Estimates from a network trained on simulations.

ML-hybrid DFT (HSE06) run on triclinic As3H3O13Sc2Sr5 (P-1, triclinic) finished: electronic permittivity = 3.4
ML-DFT (r2SCAN) run on YNiCuAl (R3m), neutral Y vacancy, Y-rich finished: defect formation energy = 3.5 eV
ML-hybrid DFT (HSE06) run on trigonal F6HfNaRb (P-31c, trigonal) finished: predicted band gap = 9.2 eV
ML-DFT (r2SCAN) run on rhombohedral Gd2Hg17 (R-3m, rhombohedral) finished: bulk modulus = 43 GPa